# ML estimates for real and hypothetical materials (not calculations)

B2WO6 in P42/mnm, no. 136 by ML-r2SCAN + SOC -> spin-splitting energy ΔE (CB) 0.0 meV